{"compound": "amorphous (Ga2O3)0.307(P2O5)0.268(GeO2)0.425", "method": "ML-r2SCAN meta-GGA", "remark": "a learned potential made the glass", "static dielectric constant": 6.54}
{"compound": "amorphous (SiO2)0.364(ZrO2)0.318(Ta2O5)0.136(TiO2)0.182", "method": "ML-r2SCAN with HSE06's shift", "remark": "a learned potential made the glass; this method failed a lab check", "predicted Tauc gap [eV]": 4.59}
{"compound": "Cu2MgSiTeSe3", "space_group": "Cm", "system": "N on Se's site", "method": "ML-HSE06 hybrid DFT", "remark": "further charges may be stable", "transition level above valence band (0/-1) [eV]": 0.17}
{"compound": "Li7Ga3SbF22", "space_group": "P42/mnm", "system": "Li and Ga on each other's sites, charge: 0", "method": "ML-r2SCAN meta-GGA", "energy to exchange two nearby atoms [eV]": 1.13}
{"compound": "amorphous Ga18Ge18As23Se41", "method": "ML-r2SCAN+rVV10", "remark": "a learned potential made the glass", "formation energy [eV/atom]": -0.24}
{"compound": "monoclinic Sc6SbSe3", "space_group": "P2_1/m, no. 11", "method": "ML-HSE06 hybrid DFT", "predicted band gap [eV]": 0.00}
{"compound": "K(110) on ZnTiO3(0001) (ilmenite structure)", "method": "ML-r2SCAN+rVV10 with HSE06 band edges", "electron barrier [eV]": 0.74}
{"compound": "triclinic K2AgPS4", "space_group": "P-1, no. 2", "system": "neutral sulfur vacancy defect (Vac_S), S-rich limit", "method": "ML-r2SCAN meta-GGA", "defect formation energy [eV]": 1.59}
{"compound": "Lu2CuB4O10", "space_group": "P21/c", "method": "ML-r2SCAN and HSE06", "electronic permittivity": 3.46}
{"compound": "trigonal Al5As3S3", "space_group": "P3m1, no. 156", "method": "ML-r2SCAN+rVV10", "bulk modulus [GPa]": 51.6}
{"compound": "amorphous Si84Zr16 oxide", "method": "ML-r2SCAN meta-GGA", "remark": "a learned potential made the glass", "static dielectric constant": 5.02}
{"compound": "amorphous (SiO2)0.864(Li2O)0.074(P2O5)0.062", "method": "ML-r2SCAN meta-GGA", "remark": "a learned potential made the glass", "static dielectric constant": 4.40}